Estimates from a network trained on simulations for possibly hypothetical materials.

AgAlTe2 [I-42d], Ag and Al on each other's sites, charge: 0 by ML-r²SCAN+rVV10 → antisite pair formation energy (nearby sites) 1.43 eV
monolayer HfSe2 on Bi(0001) by ML-r²SCAN+rVV10 with HSE06 band edges (remark: this method failed a lab check) → E_c − E_F at the interface 0.19 eV